Zn2VO3(SbO4) (Cm), (010) surface, from the bulk band edges by ML-r²SCAN => ionization energy 7.4 eV
AuHf₁₅O₃₂ (001) (P1), from the bulk band edges by ML-r²SCAN => ionization energy 6.6 eV